Estimated by a model fitted to DFT

Compound & Symmetry & System & Method & Remark & Result \\
\hline
3C-SiC & F4̄3m & complex formed by a chlorine-for-carbon substitution and a phosphorus-for-silicon substitution (Cl_C–P_Si) & ML-estimated HSE06 hybrid DFT & shallow levels aren't counted & E(+/2+) - E_VBM 2.04 eV \\
monoclinic HfO₂ & - & complex formed by a silicon-for-oxygen substitution and a missing hafnium atom (Si_O–v_Hf) & ML-predicted HSE06 hybrid DFT & shallow levels aren't counted & E(2+/4+) - E_VBM 2.03 eV \\
monoclinic ZrO₂ & - & complex formed by a titanium-for-zirconium substitution and a zinc-for-zirconium substitution (Ti_Zr–Zn_Zr) & estimated HSE06 hybrid DFT & - & binding energy Eb for Ti_Zr•• + Zn_Zr• → (Ti_Zr-Zn_Zr)••• (positive means attraction) 0.12 eV \\